Formula & Symmetry & Method & Plasma frequency ωp [eV] \\
\hline
Mn7Al8Pd28RuRh4 & C2/m & ML-r²SCAN & 2.90 \\
RuIrTe6 & P-1 & ML-r2SCAN+rVV10 & 2.48 \\